At the ML-r2SCAN+rVV10 level, a (0 0 1)-oriented surface of Cd2Cl5IKRb (Pmc2_1) shows a surface energy σ of 0.3 J m-2.